Estimated by a model fitted to DFT

Compound & Space group & System & Functional & Result \\
\hline
AlN & P63mc & S migration by the interstitial mechanism, wurtzite, charge +2 & surrogate r2SCAN & hopping barrier for long-range diffusion 1.69 eV \\
HfSiO4 & - & vacancy-assisted N on O sites (with V_O) in charge state 0, zircon-type & ML-predicted r2SCAN & migration barrier 3.24 eV \\
silicon carbide & F$\bar{4}$3m, No. 216 & interstitial vanadium diffusion, 3C, q=0 & estimated HSE06 & migration barrier 2.57 eV \\
NiSi & - & La_Ni–V_Ni complex, orthorhombic & surrogate r2SCAN & migration barrier 2.75 eV \\
zinc-blende GaP & - & interstitial B [+3] & ML-r2SCAN & migration barrier 1.18 eV \\
Ni & - & La_Ni bound to a nearest-neighbour Ni vacancy, fcc & surrogate r2SCAN & rate-limiting migration barrier 1.7 eV \\
TaC & Fm-3m & iodine hopping via vacancies, rock-salt, on Ta's site, paired with a vacancy of Ta & ML-estimated r2SCAN & hopping barrier for long-range diffusion 5.06 eV \\
α-quartz SiO2 & - & Pd interstitial in the +2 charge state & ML-r2SCAN & migration barrier 0.4 eV \\